Estimated by a model fitted to DFT

monoclinic HfO2, interstitial iron next to an extra, interstitial lithium atom by surrogate HSE06 -> pair binding energy for a Fermi level at the conduction band's bottom 0.26 eV
α-Al2O3, single P atom replacing Al directly beside Ti substituting for Al by surrogate HSE06 -> reaction energy gain for P_Al(-3) + Ti_Al(-1) → P_Al–Ti_Al(-4) 0.45 eV